crystal	space group	system	method	remark	result
interface between RhSi and InGaP2(110)	-	-	ML-DFT (r2SCAN)	-	interface energy per unit area 1.1 J m⁻²
MgO4W	P2/c	Li at the Mg position (Li_Mg)	ML-hybrid DFT (HSE06)	further charges may be stable	trap level Et − Ev (0/-) 0.8 eV
MnPdAsO6	C2/c	-	ML-r2SCAN+U	-	CBM effective mass 1.3 m_0
BeGe2Ru2Tc	Pnnm	-	ML-hybrid DFT (HSE06)	-	estimated band-gap energy 0.0 eV